Values estimated by a neural network for materials that may not exist (not calculations):

Calculations on amorphous Al0.9Nd0.1O0.91N0.39 deposited on Si with ML-r²SCAN with hybrid band edges (remark: a learned potential made the glass; this method failed a lab check; 4f levels left out) yield an electron barrier of 1.3 eV.
With ML-r²SCAN+rVV10 with HSE06 band edges, we obtain for monolayer SnS on AuAl2(111) (remark: this method failed a lab check) an electron barrier of 0.9 eV.
Calculations on Pm-3m Na3OCl(110) on Fd-3m Si(100), fit 3 with ML-r²SCAN+rVV10 (remark: this method failed a lab check) yield a work of separation of 1.3 J/m².
With ML-r2SCAN, we obtain for orthorhombic Cr2MgIrN (space group #25) an energy of formation of -0.5 eV per atom.
Calculations on monoclinic BaAgScTe3 (space group #11) with ML-r2SCAN (remark: without LO-TO splitting) yield a top optical phonon of 210 cm⁻¹.
Calculations on Mo2GaPaO6 (space group R3) with ML-HSE06 yield an estimated band gap of 2.4 eV.
Calculations on Ba12Pd5Ag (space group C2/m) with ML-r²SCAN+rVV10 yield a bulk modulus of 13 GPa.
Calculations on tetragonal Sr2LaReO4(PO4)2 (space group #141) with ML-r2SCAN yield an energy of formation of -2.9 eV per atom.
With ML-r²SCAN+rVV10, we obtain for a-NbTiBZrOxNy (Nb:Ti:B:Zr = 64:23:11:2, O:N = 78:22) (remark: a learned potential made the glass) a density of 4.5 g/cm³.
With an ML model of a learned potential, we obtain for amorphous Si81Ta10Y9 oxynitride with 30% N a density of 3.4 g/cm³.
With ML-r2SCAN, we obtain for monoclinic SrZrGe2O7 (space group #5) a static permittivity of 13.
With ML-r²SCAN with HSE06 band edges, we obtain for a Br dopant on a Se site (Br_Se) in tetragonal AgCu2PSe4 (space group #121) (in the growth that favours it most) (remark: further charges may be stable) a formation energy with Fermi level in mid gap of 1.4 eV.
Calculations on monoclinic BeS3O9 (space group #5) with ML-HSE06 yield an estimated band gap of 4.7 eV.
With ML-r²SCAN+rVV10, we obtain for AgInP2Se6 (2L) (remark: this method failed a lab check) a work of separation of 0.27 J/m².
With ML-r2SCAN, we obtain for the (001) surface plane of monoclinic YHfZnCoNi (space group #6) a work function of 3.3 eV.
Calculations on Zn0.9375Mg0.0625S0.5625Se0.4375/Al0.375Ga0.625As0.5P0.5, strained to In0.1875Al0.8125P (110) with ML-HSE06+SOC (remark: this method failed a lab check) yield an electron barrier from the first layer into the second of 0.1 eV.
With ML-r2SCAN, we obtain for CeIr4Sn2 (space group Pnma) a plasma frequency of 1.8 eV.
With ML-HSE06, we obtain for monoclinic CdMn2S3 (space group #9) an estimated band gap of 3.1 eV.
Calculations on a ScRh contact on AlN(10-10) with ML-r²SCAN with HSE06 band edges (remark: this method failed a lab check) yield an electron barrier of 2.5 eV.
With ML-r²SCAN+rVV10, we obtain for orthorhombic HfRh2 (space group #63) a bulk modulus of 222 GPa.
With ML-r2SCAN, we obtain for rhombohedral Y4Mg13Sc9Rh6 (space group #160) an estimated band gap of 0.0 eV.
With ML-r2SCAN, we obtain for the (10-1) surface plane of monoclinic BaCa2 (space group #12) a surface energy of 0.4 J/m².
Calculations on cubic Ca3P2 (space group #206) with ML-r2SCAN yield a mean linear thermal expansion at 300 K of 10 ppm/K.
Calculations on a TaNi2Ga contact on SiGe(001) with ML-r2SCAN yield an interface energy of 0.6 J/m².
With ML-r²SCAN+rVV10, we obtain for the (112) surface plane of monoclinic Hf5N2 (space group #15) a work function of 4.1 eV.
With ML-r²SCAN+rVV10, we obtain for trigonal ZrTi2S6 (space group #162) (remark: without LO-TO splitting) a top optical phonon of 363 cm⁻¹.
With ML-r2SCAN, we obtain for Y5Pd3Ge2 (space group I213) a shear modulus of 32 GPa.
With ML-r2SCAN, we obtain for a neutral S vacancy in SrYCuS3 (space group P21/m) (S-rich) a defect formation energy of 3.8 eV.
With ML-r²SCAN+rVV10, we obtain for monoclinic BaAgBiSe3 (space group #11) an energy of formation of -1.0 eV per atom.
With ML-r²SCAN+rVV10 with HSE06 band edges, we obtain for the NdTe(100)/hexagonal BN(0001) contact (remark: this method failed a lab check; 4f levels left out) an electron barrier of 1.5 eV.
Calculations on a-Al0.67Zr0.26Si0.07O1.665 with ML-r²SCAN with HSE06's shift (remark: a learned potential made the glass; this method failed a lab check) yield an estimated Tauc gap of 5.6 eV.
With ML-r²SCAN+rVV10, we obtain for orthorhombic AlTeI (space group #58) a shear modulus of 11 GPa.